ML estimates for possibly hypothetical materials (not calculations)

| formula | space group | system | method | lattice thermal conductivity κ_L [W/(m·K)] |
|---|---|---|---|---|
| K4La3BiS8 | R-3m | at 300 K | ML-r2SCAN+rVV10 | 2.04 |
| triclinic Cs2YUCr2PSe9 | P-1, #2 | at 300 K | ML-r2SCAN meta-GGA | 0.64 |
| LiCd2GaS4 | Cm | at 300 K | ML-r2SCAN+rVV10 | 4.5 |
| SrHgO2 | Pna21 | at 300 K | ML-r2SCAN meta-GGA | 3.07 |
| LaBF6 | Cm | at 300 K | ML-r2SCAN meta-GGA | 1.15 |
| tetragonal Dy2Ni(SO4)2(TeO3)2 | I4/m, #87 | at 300 K | ML-r2SCAN+U | 1.79 |
| Na2ZnF4 | Pnma | at 300 K | ML-r2SCAN meta-GGA | 2.22 |
| rhombohedral Y3InO6 | R-3, #148 | at 300 K | ML-r2SCAN meta-GGA | 11.9 |
| tetragonal SrCrF4 | I4/mcm, #140 | at 300 K | ML-r2SCAN+U | 4.0 |
| orthorhombic Na2CuP | Cmcm, #63 | at 300 K | ML-r2SCAN meta-GGA | 2.81 |
| monoclinic Bi2MnSe4 | C2/m, #12 | at 300 K | ML-r2SCAN+rVV10 | 1.06 |
| Sr3ErAuO6 | R-3c | at 300 K | ML-r2SCAN meta-GGA | 4.2 |
| monoclinic ZnGeSiO5 | Pc, #7 | at 300 K | ML-r2SCAN meta-GGA | 5.4 |
| trigonal AcFeRuO6 | P312, #149 | at 300 K | ML-r2SCAN+U | 4.5 |
| K3Cu3As2 | R-3m | at 300 K | ML-r2SCAN meta-GGA | 0.81 |
| orthorhombic Ra3CdO4 | Cmmm, #65 | at 300 K | ML-r2SCAN meta-GGA | 1.44 |